At the ML-r2SCAN with HSE06 band edges level, interstitial H in Cs2UO2(P2O7) (Pmmn) (remark: further charges may be stable) shows a transition level above valence band (+1/0) of 2.98 eV.

At the ML-r2SCAN+rVV10 level, monolayer PbI2 on TiSe2 shows a unrelaxed work of separation of 0.20 J/m².

At the ML-DFT (r2SCAN) level, a single molybdenum impurity atom in face-centered cubic silver shows a heat of solution from its element of 2.63 eV.

At the ML-r2SCAN+rVV10 level, CsPbVSe4 (Pnma) shows a hole mass of 1.37 m_e.

At the ML-r2SCAN+rVV10 level, monolayer MoSe2 on HfSiS shows a unrelaxed work of separation of 0.30 J/m².

At the ML-r2SCAN+U level, NbV2O6 (C2/m) shows an estimated band gap of 0.73 eV.

At the ML-DFT (r2SCAN) level, amorphous SiO2/HfO2 with an oxide layer of 75% Lu and 25% C (remark: a learned potential made the glass; this method failed a lab check; the HfO2 is largely crystalline) shows a threshold shift of -0.279 V.

At the ML-DFT (r2SCAN) level, melt-quenched amorphous Se0.48As0.23P0.2Ge0.09 (remark: a learned potential made the glass) shows a static dielectric constant of 10.9.